Surrogate-model predictions

Formula, Theory, Remark, Result
film of cubic Li(100) on monoclinic Y2Si2O7(110), surrogate r²SCAN+rVV10, this method failed a lab check: work of separation, separation work 1.05 J/m2
film of orthorhombic GeSe(001) on hexagonal PbI2(0001), surrogate r²SCAN+rVV10, -, separation work 0.17 J/m2
C2/m TiO(201) on Fm-3m Ni(100), surrogate r²SCAN+rVV10, -, separation work 3.21 J/m2
film of cubic AcH2(110) on orthorhombic BiTi8O7(010), surrogate r²SCAN+rVV10, -, separation work 1.57 J/m2
P63/mmc Hf2S(0001) on Fm-3m YH2(111), surrogate r²SCAN+rVV10, -, separation work 2.25 J/m2
film of orthorhombic P(010) on monoclinic LaTaO4(100), surrogate r²SCAN+rVV10, -, separation work 0.47 J/m2
film of tetragonal PbTiO3(100) on orthorhombic Si2N2O(100), surrogate r²SCAN+rVV10, -, separation work 1.3 J/m2
film of cubic Al(110) on tetragonal Pd4Se(100), surrogate r²SCAN+rVV10, -, separation work 4.47 J/m2
Pm-3m FeRh(110) on I-42d CuGaS2(101), surrogate r²SCAN+rVV10, this method failed a lab check: work of separation, separation work 1.76 J/m2
film of cubic Rb2PbCl6(110) on tetragonal InGaAs2(100) [zincblende (110)], surrogate r²SCAN+rVV10, -, separation work 0.78 J/m2
Pnma P2O5(100) on Fd-3m ZnCr2O4(110), surrogate r²SCAN+rVV10, -, separation work 0.86 J/m2
I4/mcm Cr5B3(112) on Pm-3m VTc(100), surrogate r²SCAN+rVV10, -, separation work 5.7 J/m2
film of cubic Mo3Al2C(110) on orthorhombic ScAlO3(100), surrogate r²SCAN+rVV10, this method failed a lab check: work of separation, separation work 1.98 J/m2
film of cubic PdAs2(111) on trigonal GaPO4(0001), surrogate r²SCAN+rVV10, this method failed a lab check: work of separation, separation work 1.52 J/m2
film of cubic TaN(100) on orthorhombic SiS2(010), surrogate r²SCAN+rVV10, this method failed a lab check: work of separation, separation work 0.51 J/m2
film of tetragonal Zr2Ni(110) on hexagonal Ru7B3(11-20), surrogate r²SCAN+rVV10, -, separation work 5.39 J/m2
film of Be(0001) on WO3(−101), surrogate r²SCAN+rVV10, this method failed a lab check: a work of adhesion's change between two substrates, ideal work of separation (W_sep) 1.25 J/m2
film of rhombohedral PdCoO2(01-12) on cubic Pt(110), surrogate r²SCAN+rVV10, -, separation work 2.56 J/m2
film of tetragonal CrO2(100) on cubic Pd13Te3(100), surrogate r²SCAN+rVV10, -, separation work 1.64 J/m2
film of monoclinic YNbO4(010) on cubic CdO(100), surrogate r²SCAN+rVV10, -, separation work 0.68 J/m2
film of tetragonal W2B(001) on hexagonal Nb2GaC(0001), surrogate r²SCAN+rVV10, -, separation work 5.94 J/m2
film of cubic SrHg(100) on hexagonal YSi2(10-11), surrogate r²SCAN+rVV10, -, separation work 1.49 J/m2
film of tetragonal Ni3P(110) on cubic ErMg(110), surrogate r²SCAN+rVV10, -, separation work 3.2 J/m2
F-43m CdS(110) on Cmce Ba2PdF6(100), surrogate r²SCAN+rVV10, -, separation work 0.69 J/m2